| Formula | Space group | System | Theory | Remark | Result |
|---|---|---|---|---|---|
| Ag3ScB2Se6 | I-42d | - | ML-HSE06 | - | predicted band gap 2.33 eV |
| amorphous Si0.72Al0.23Sc0.05O1.86 | - | - | ML-r2SCAN | a learned potential made the glass | static dielectric constant 4.80 |
| amorphous Co61Si39 oxide | - | - | ML-r2SCAN+rVV10 | a learned potential made the glass | density 3.78 g/cm³ |
| BiIn2FeS6 | P21/m | (10-1) surface, from the bulk band edges | ML-r2SCAN+rVV10 | - | ionization energy 6.09 eV |
| Pt2Ag2NiSc5Ca3 | R3m | - | ML-r2SCAN | - | plasma frequency 2.57 eV |
| Ba4ReTePtO12 | R-3m | at 300 kelvin | ML-r2SCAN+U | - | isotopically pure lattice thermal conductivity 2.06 W/(m K) |
| NpNi2Rb3Se6 | C2/m | - | ML-r2SCAN+rVV10 | - | predicted band gap 0.31 eV |
| Sn | Fd-3m | dilute Ru solute | ML-r2SCAN | - | heat of solution from its element 2.07 eV |